At the ML-DD-RSH-CAM level, Ac on Ba's site in Ba3Sb2O6 (C2/m) (remark: further charges may be stable) shows an acceptor ionization energy (-/0) of 2.92 eV.
At the ML-HSE06 level, the point defect Te(I) in ZrI2 (#11) (remark: further charges may be stable) shows an acceptor ionization energy (-/0) of 0.47 eV.
According to ML-DD-RSH-CAM, the point defect Rh(Sn) in SnS2 (#166) (remark: further charges may be stable) has an acceptor ionization energy (-/0) of 1.53 eV.
At the ML-r²SCAN with HSE06 band edges level, the point defect v(P) in CoP2 (#14) (remark: further charges may be stable) shows an acceptor ionization energy (-/0) of 0.47 eV.